Surrogate-model predictions

Calculations on one O atom in an interstitial position and O at an interstitial site on neighbouring sites in diamond cubic Si with estimated HSE06 yield a binding energy of the pair in charge state 0 of 0.64 eV.

With estimated HSE06, we obtain for a complex of a P_O substitution and a K_i interstitial in m-HfO2 a binding energy of the complex formed via P_O(+3) + K_i(+1) → P_O–K_i(+4) of -0.22 eV.

With estimated r2SCAN, we obtain for the +6 state of W_int in α-Al2O3 a diffusion barrier of 5.01 eV.

With estimated HSE06, we obtain for P on C's site next to a vacancy of C in 4H-SiC a binding energy (positive if they attract) (P_C(+1) + v_C(-1) → P_C–v_C(0)) of 1.39 eV.